Sr₂CaCu₄O₈ [Cmmm, No. 65], (130) face; ML-r²SCAN; surface energy 0.97 J/m2
Y2Cd29Se24S8 [P-42m], (001) surface; ML-r2SCAN+rVV10; surface energy 0.60 J/m2